# Estimates from a network trained on simulations for known or invented materials (not first-principles results)

We ran ML-r2SCAN+U on triclinic Cd3CoNi4Pd2S12 (space group P-1, no. 2) and found that its formation enthalpy is -0.47 eV per atom.

When hexagonal Ca6RuSb2 (space group P-62m, no. 189) is calculated with ML-r2SCAN+rVV10, the bare plasma frequency ωpl is 1.22 eV.

We ran ML-DFT-r2SCAN on the point defect V_Ag (q = 0) in orthorhombic La3Ag11 (space group Immm, no. 71) (in the silver-rich limit) and found that its defect formation energy is 0.70 eV.

We ran ML-r2SCAN with HSE06 band edges on the point defect O_i in rhombohedral GaFeO3 (space group R32, no. 155) (remark: further charges may be stable) and found that its charge-state transition level (+/0) referenced to the VBM is 1.13 eV.

We ran ML-r2SCAN+rVV10 on the PbZrO3(100) [Pbam]/Li2CN2(101) [I4/mmm] interface (remark: this method failed a lab check) and found that its work of separation is 0.66 J/m2.

When orthorhombic Pt4CuZn8 (space group Pmm2, no. 25) is calculated with ML-DFT-r2SCAN, the predicted E_gap is 0.00 eV.

When a (1-11) slab of triclinic Tb2CuSi4O12 (space group P-1, no. 2) (from the bulk band edges) is calculated with ML-DFT-r2SCAN (remark: 4f levels left out), the IP is 6.92 eV.

When Cd3Tc on amorphous HfO2 is calculated with ML-DFT-r2SCAN (remark: a learned potential made the glass; this method failed a lab check), the WF_eff is 3.79 eV.